Within ML-DFT-r2SCAN, AlRh4Ti3 (space group R-3m) is found to have a rms Fermi velocity of 2.40 ×10⁵ m/s.
Na2GdO4H4F (space group P4/nmm) was studied in ML-DFT-r2SCAN, where its predicted least direct gap equals 4.79 eV.
Within ML-DFT-r2SCAN, Ir2Cr2C (space group R-3m) is found to have a longitudinal sound speed of 6.11 km/s.
Mn3Dy2Si5 (space group P4/mnc) was studied in ML-DFT-r2SCAN, where its reflectance (450 nm) equals 46.2 %.
MnNaHTe (space group Cmcm) was studied in ML-r2SCAN+rVV10, where its net magnetic moment equals 0.000 μB/atom.
W2Bi3ScO12 (space group P2/c) was studied in ML-DFT-r2SCAN, where its vibrational free energy (600 K) equals -69 meV/atom.
Sr7Zr3Si4 (space group C2/m) was studied in ML-DFT-r2SCAN, where its interband ε2 (5 eV) equals 5.08.
Within ML-DFT-r2SCAN, Ag2Pt4Pd3 (space group P3m1) is found to have a cohesive energy of 4.58 eV/atom.
FeInMn4La5 (space group Cmmm) was studied in ML-DFT-r2SCAN, where its reflectance (550 nm) equals 55.3 %.
the Ir(111)/Ni2Si(210) interface was studied in ML-r2SCAN+rVV10 (remark: this method failed a lab check), where its contact angle equals 57 degrees.
IrZr5 (space group P4/mmm) was studied in ML-DFT-r2SCAN, where its Poisson ratio equals 0.328.
YS2H (space group R-3c) was studied in ML-r2SCAN+rVV10, where its density equals 2.87 g/cm³.